Learned estimates of DFT results for materials that may not exist (not first-principles results).

When GaMn₂W (space group Fm3̄m) is calculated with ML-r2SCAN, the logarithmic volume derivative of the magnetic moment is 0.89.
We ran ML-r2SCAN on C₂ReSc (space group Pnma) and found that its luminous transmittance of a 10 nm thick film is 23.3 %.
When Ag₄In₅Rh₅Sr₄Y₄ (space group R3m) is calculated with ML-r2SCAN, the ρλ figure of merit along the worst transport axis is 34.1 ×10⁻¹⁶ Ω m².
When N on S's site in CaCuOS (space group P4/nmm) (in the growth that favours it most) is calculated with ML-r²SCAN with HSE06 band edges (remark: further charges may be stable), the energy of formation for net charge -1 with the electron chemical potential at the VBM is 4.58 eV.